Bi2Ca4Ra4TeP2O4 (space group C2/m) by ML-r2SCAN and r2SCAN+rVV10 => static dielectric constant 19
Sn2CaBaO6 (space group P4/mmm) by ML-DFT (r2SCAN) => static dielectric constant 27
BeMgC (space group R3m) by ML-DFT (r2SCAN) => static dielectric constant 15
FeZnGeO4 (space group P4122) by ML-r2SCAN+U and HSE06 => static dielectric constant 10
Ag8SeF6 (space group R-3) by ML-DFT (r2SCAN) => static dielectric constant 14
titanium disulfide (TiS2) (space group P63/mmc) by ML-HSE06+D3 => static dielectric constant 57
Cu2BaO4 (space group I41/a) by ML-DFT (r2SCAN) => static dielectric constant 13
InGeVF6 (space group P1) by ML-r2SCAN+U+rVV10 and HSE06 => static dielectric constant 15
RhFeBa3O6 (space group Cm) by ML-r2SCAN+U and HSE06 => static dielectric constant 15
Mo2BrCl5O2 (space group P3) by ML-r2SCAN+U and HSE06 => static dielectric constant 5.7
iron(II) titanate (FeTiO3) (space group Cc) by ML-r2SCAN+U and HSE06 => static dielectric constant 25
ZrCrCuS4 (space group P2) by ML-r2SCAN0 => static dielectric constant 18
Mn2BaO4 (space group P21/m) by ML-r2SCAN+U, with HSE06's ε∞ => static dielectric constant 14
CsCd4P3 (space group R-3m) by ML-DFT (r2SCAN) => static dielectric constant 26
hexagonal holmium oxide by ML-r2SCAN+U, with HSE06's ε∞ => static dielectric constant 19
aluminum oxybromide (AlOBr) (space group Pmmn) by ML-r2SCAN and r2SCAN+rVV10 => static dielectric constant 7
MoO3 (space group P21/c) by ML-DFT (r2SCAN) => static dielectric constant 43
Ga2SiS5 (space group Cmc21) by ML-DFT (r2SCAN) => static dielectric constant 8
Nb2GdSmRa4O12 (space group Fm-3m) by ML-DFT (r2SCAN) => static dielectric constant 66
copper pyrophosphate (Cu2P2O7) (space group P21/c) by ML-r2SCAN+U and HSE06 => static dielectric constant 7
Sr4Zn2Al6S27B8 (space group R32) by ML-DFT (r2SCAN) => static dielectric constant 7
Ra4Bi2O (space group I4mm) by ML-DFT (r2SCAN) => static dielectric constant 27
Sr3Se2O9 (space group P63/mmc) by ML-DFT (r2SCAN) => static dielectric constant 14
Sn2TiO3(TeO3) (space group R3) by ML-hybrid DFT (HSE06) => static dielectric constant 23
Li2LaCoTe2O10 (space group P-1) by ML-r2SCAN and HSE06 => static dielectric constant 14
SrNa2P4O12 (space group P4/nbm) by ML-DFT (r2SCAN) => static dielectric constant 6.5
NaSrF5 (space group P-1) by ML-DFT (r2SCAN) => static dielectric constant 10
fluorapatite (calcium fluoride phosphate) by ML-DFT (r2SCAN) => static dielectric constant 10
BiSb2Pb3F21 (space group C2) by ML-r2SCAN and r2SCAN+rVV10 => static dielectric constant 15
BaSr3Ge2 (space group Pmc21) by ML-DFT (r2SCAN) => static dielectric constant 28
zinc peroxide (ZnO2) (space group P-4n2) by ML-r2SCAN+U and r2SCAN+U+rVV10 => static dielectric constant 9
AlBe3PTe3 (space group Pmn21) by ML-HSEsol => static dielectric constant 9